Surrogate-model predictions

orthorhombic Ru4Si3(001)/hexagonal CdS(10-10) stack | ML-estimated r2SCAN+rVV10 (remark: this method failed a lab check: work of separation) | ideal work of separation (W_sep): 1.27 J m⁻²